Compound; Symmetry; System; Functional; Remark; Result
SnO (001)/cubic TaN (100); -; -; ML-r2SCAN+rVV10; this method failed a lab check; work of separation 0.88 J/m²
ScNiSb (100)/SbI3 (10-11) junction; -; -; ML-r2SCAN+rVV10 with HSE06 band edges; -; valence offset (film less substrate) 1.79 eV
hexagonal potassium cadmium iodide KCdI3; P6_3/mmc; Te incorporated on the I sublattice, in the growth that favours it most; ML-r2SCAN+rVV10 with HSE06 band edges; further charges may be stable; formation energy with Fermi level in mid gap 0.94 eV
SiGe (110)/Rh2O3 (001) junction; -; -; ML-r2SCAN+rVV10 with HSE06 band edges; -; valence offset (film less substrate) 1.43 eV
CuAl2 (101)/BaSnO3 (110), lattice match 4; -; -; ML-r2SCAN+rVV10; this method failed a lab check; work of separation 2.16 J/m²
GdNi2P2; I4/mmm; (001) surface; ML-r²SCAN; -; surface energy 1.43 J/m²
orthorhombic In2Te2Se; Imm2; -; ML-r²SCAN; -; bulk modulus 20.7 GPa
triclinic Al2SiO5; P-1; H in an interstitial position; an ML model of the study of a defect (r2SCAN, against HSE06's band edges); further charges may be stable; defect's formation energy in mid-gap, under the growth that favours it 1.95 eV
TiH2/Si (111) interface, with interfacial F; -; -; ML-r2SCAN with HSE06 band edges; this method failed a lab check; electron barrier 0.30 eV
monoclinic bismuth tungsten oxide Bi14W5O36; C2; O vacancy defect, in the growth that favours it most; ML-r2SCAN with HSE06 band edges; further charges may be stable; formation energy with Fermi level in mid gap -0.09 eV
(WO3)0.75(MgO)0.25 glass; -; -; ML-r2SCAN with HSE06's shift; "a learned potential made the glass; this method failed a lab check"; estimated Tauc gap 4.24 eV
Cu3Si3AgBiPd4Au4; P-1; Cu migration by the interstitial mechanism, charge: 1, path: the easiest; ML-r2SCAN on a learned potential's paths; -; migration barrier 0.30 eV